Surrogate-model predictions

At the ML-r²SCAN+rVV10 level, ZnGa2Se4(001) with a ZrOS(100) overlayer shows a work of separation W_sep of 2.02 J/m2.
At the ML-r²SCAN+rVV10 level, RuAl(100) with an Y2BiO2(103) overlayer shows a work of separation W_sep of 2.75 J/m2.
At the ML-r²SCAN+rVV10 level, Ce(111) on GaPO4(01−12) (berlinite structure) (remark: this method failed a lab check: a work of adhesion's change between two substrates) shows a work of separation W_sep of 2.27 J/m2.
According to ML-r²SCAN+rVV10, AgCl(110) with a Gd2BiO2(101) overlayer (remark: this method failed a lab check: work of separation) has a work of separation W_sep of 1.51 J/m2.